Estimated by a model fitted to DFT

Calculations on Cu on the Ge sublattice as a nearest neighbour of one Bi atom in place of a host Si atom in SiGe, ordered as zinc blende (the real alloy is random) with ML-estimated HSE06 (remark: shallow levels aren't counted) yield a -1/-2 ionization level above the VBM of 0.7 eV.

Calculations on a complex of a zirconium atom occupying a boron site and a V_N vacancy in cubic BN with estimated HSE06 (remark: shallow levels aren't counted) yield a position of the -1/-2 level above the VBM of 5.23 eV.

Calculations on the F_O-Re_Si pair in α-quartz SiO2 with ML-HSE06 (remark: shallow levels aren't counted) yield an energy of the 0/-1 transition above the valence band top of 5.71 eV.

With ML-estimated HSE06, we obtain for a Ta_Hf substitution paired with an extra, interstitial Li atom in monoclinic HfO2 (P21/c) (remark: shallow levels aren't counted) a ε(+2/+1) above the valence band maximum of 4.24 eV.

With ML-predicted HSE06, we obtain for a nearest-neighbor pair of a Cl atom occupying a C site and Al replacing a Si atom in 4H-SiC (remark: shallow levels aren't counted) a 0/-1 thermodynamic level (from VBM) of 2.94 eV.

Calculations on interstitial C next to interstitial N in zinc-blende GaAs with ML-HSE06 (remark: shallow levels aren't counted) yield a E(0/-1) − E_VBM of 0.79 eV.

With ML-estimated HSE06, we obtain for the Mg-on-C substitution and the Ni interstitial on neighbouring sites in C (Fd-3m) (remark: shallow levels aren't counted) a transition level above valence band (0/-1) of 2.91 eV.

Calculations on the Br_O substitutional defect paired with a single Sn atom replacing Al at nearest-neighbour distance in α-Al2O3 with ML-estimated HSE06 (remark: shallow levels aren't counted) yield a ε(0/-2) referenced to the valence band edge of 7.57 eV.

With ML-estimated HSE06, we obtain for a nearest-neighbor pair of a V_O vacancy and substitutional beryllium on the lanthanum sublattice in rhombohedral LaAlO3 (remark: shallow levels aren't counted) a ε(-1/-2) referenced to the valence band edge of 5.09 eV.

Calculations on the W-on-Ga substitution with the Hf-on-Ga substitution as its nearest neighbour in beta-Ga2O3 with ML-estimated HSE06 (remark: shallow levels aren't counted) yield an energy of the +2/+1 transition above the valence band top of 3.16 eV.

Calculations on a complex of substitutional silver on the zirconium sublattice and yttrium at a zirconium site in baddeleyite (ZrO2) with surrogate HSE06 (remark: shallow levels aren't counted) yield a transition level above valence band (-1/-2) of 1.26 eV.